Estimated by a model fitted to DFT

crystal	functional	work of separation [J/m²]
Ir2Si(100) [Pnma] on a Pr(0001) [P63/mmc] substrate	ML-predicted r2SCAN+rVV10	4.2
MoS2(0001) [P63/mmc] on a GaSe(0001) [P-6m2] substrate	ML-predicted r2SCAN+rVV10	0.3